According to ML-r2SCAN, the Bi<sub>8</sub>SiCl<sub>6</sub>(1 1 0) surface (#212) has a surface energy per unit area of 0.08 J/m2.